Calculated results with some random noise added

- Ga2O3 in C2/m, S migration by the interstitial mechanism, β-phase, charge +2: approximate r²SCAN migration barrier (along [0 1 0]) 1.01 eV
- zircon-type ZrSiO4 in I4_1/amd, W hopping between interstitial positions, 6+ charge state: approximate HSE migration barrier (along [0 0 1]) 1.12 eV